Ba2Li6GaO5F3 (space group I4mm) by ML-r2SCAN => thin-film piezo coefficient e31f (max.) 0.38 C m⁻²
Sc2Zn5CdO9 (space group P-62c) by ML-r2SCAN => thin-film piezo coefficient e31f (max.) 0.45 C m⁻²
Sc2AlCrO6 (space group R3) by ML-PBEsol+U => thin-film piezo coefficient e31f (max.) 0.77 C m⁻²
Na2O3 (space group Fdd2) by ML-r2SCAN => thin-film piezo coefficient e31f (max.) 0.225 C m⁻²
LiCeGeSe4 (space group Ama2) by ML-PBEsol+U => thin-film piezo coefficient e31f (max.) 0.49 C m⁻²
ordered Sn0.25Ge0.5Si0.25 (space group I-42d) by ML-r2SCAN => thin-film piezo coefficient e31f (max.) 0.043 C m⁻²
CsClO3 (space group R3c) by ML-r2SCAN => thin-film piezo coefficient e31f (max.) 0.095 C m⁻²
Sr3Al4O9 (space group R3) by ML-r2SCAN => thin-film piezo coefficient e31f (max.) 0.54 C m⁻²